Rough figures, taken from calculations and perturbed at random.

Evaluating the hole barrier for the interface between ScP and c-BN (110) (remark: this method failed its lab check) with approximate r²SCAN with HSE06 band edges gives about 1.87 eV.
As for cubic C (111) with a tetragonal SrHBr (001) overlayer, the valence offset (film less substrate) with approximate r²SCAN+rVV10 with HSE06 band edges comes out at about -0.14 eV.
The approximate r2SCAN meta-GGA functional places the binding energy (positive if they attract) (v_O(+2) + v_Sc(0) → v_O–v_Sc(+2)) for a scandium–oxygen divacancy in cubic O3Sc2 (No. 206) (remark: the host may rearrange around v_O–v_Sc(+2)) at 1.9 eV.
For Sb for Si in plane 3 (site 1, with 4 Si as neighbours) at a contact of amorphous Ti0.33Si0.67 on Si, sample 4, approximate HSE06 + SOC gives the segregation energy from the bulk as about -0.54 eV.
